Compound  Symmetry  Case  Theory  Result
Na3Ni3B5H2O13  P21/c  at 300 K  ML-r2SCAN+U  isotopically pure lattice thermal conductivity 2.67 W/(m K)
InSc$_{3}$Gd$_{2}$BaO$_{10}$  P$\bar{1}$, No. 2  at a temperature of 300 K  ML-r2SCAN meta-GGA  isotopically pure lattice thermal conductivity 2.65 W/(m K)
RuYSr$_{2}$S$_{6}$  P2$_{1}$/c, No. 14  at a temperature of 300 K  ML-r2SCAN meta-GGA  isotopically pure lattice thermal conductivity 1.81 W/(m K)
PtSeO  P2$_{1}$/m, No. 11  at a temperature of 300 K  ML-r2SCAN+rVV10  isotopically pure lattice thermal conductivity 43 W/(m K)
TlCs2PSe2  Pca21  at 300 K  ML-r2SCAN+rVV10  isotopically pure lattice thermal conductivity 0.278 W/(m K)
Na2CoCl2F2  C2/m  evaluated at temperature T = 300 K  ML-r2SCAN+U  isotopically pure lattice thermal conductivity 2.06 W/(m K)
Nb3ICl7  P3m1  at 300 K  ML-r2SCAN+rVV10  isotopically pure lattice thermal conductivity 4.9 W/(m K)
BiGeO$_{3}$  C2/c, No. 15  at a temperature of 300 K  ML-r2SCAN+U  isotopically pure lattice thermal conductivity 1.58 W/(m K)
Zr$_{3}$Te$_{2}$SeO$_{3}$  P1, No. 1  at a temperature of 300 K  ML-r2SCAN+rVV10  isotopically pure lattice thermal conductivity 6.9 W/(m K)
Sr$_{2}$Au$_{3}$LiO$_{6}$  C2/m, No. 12  temperature: 300  ML-r2SCAN meta-GGA  mean lattice thermal conductivity with one isotope of each element at 300 K by the Boltzmann equation in r2SCAN 2.58 W/(m K)
TbHBr$_{2}$  P6$_{3}$/mmc, No. 194  -  ML-r2SCAN+rVV10  mean lattice thermal conductivity with one isotope of each element at 300 K by the Boltzmann equation in r2SCAN 10.1 W/(m K)
Ca$_{2}$BaSe$_{3}$  P$\bar{3}$m1, No. 164  at a temperature of 300 K  ML-r2SCAN+rVV10  isotopically pure lattice thermal conductivity 5.3 W/(m K)